Estimates, from a fitted model

Table. ML-estimated volume modulus [GPa].
Mn0.6819Fe0.247Cu0.05Ni0.0211 is 118
RbAsH$_{6}$ is 8.5
Mn$_{4}$Ge$_{2}$O$_{7}$(OH)$_{2}$ (Cmc2$_{1}$, No. 36) is 90
LaMn$_{0.55}$Ga$_{0.45}$O$_{3}$ is 161
As$_{2}$O$_{7}$Zr is 74
Na2Ca4Si2NiO10 is 96
ordered In$_{0.25}$Ga$_{0.75}$ is 52
SrPd$_{3}$Ga$_{0.1152}$B$_{0.3648}$ is 113
V$_{3}$AlHg$_{2}$ is 131
KEuMg$_{4}$Sb$_{4}$ is 30.0
Nb$_{2}$CoO$_{4}$ is 184
PrFe$_{2}$ is 82
ordered CoSb$_{0.5}$P$_{0.5}$ is 155
CoO$_{2}$(SN)$_{2}$ (C2/m, No. 12) is 24.0
Er$_{0.96}$Ho$_{0.04}$ (P6$_{3}$/mmc, No. 194) is 44.9
Ce$_{2}$RhAl$_{8}$ is 89
Er$_{3}$HP$_{2}$O$_{10}$ is 133
BaTbFeHgO5 is 108
K4EuInI9 is 13.0
TbAuSi is 105
CsPdCO is 25.8
Au$_{0.14}$Pd$_{0.86}$Te$_{2}$ (P-3m1, No. 164) is 62
NiSbCo is 143
DySe$_{2}$ is 81
MoC is 351
Fe$_{0.86}$Ni$_{0.14}$ is 147
Fe$_{2.992}$O$_{3.8}$S$_{0.2}$ is 150
InMoAsBr4 is 17.6
In$_{0.9}$Ti$_{0.1}$N is 137
ZrAs$_{12}$ is 54
La$_{0.25}$Pr$_{0.75}$CoO$_{3}$ is 167
magnesium manganese hydride (Mg2MnH6) is 66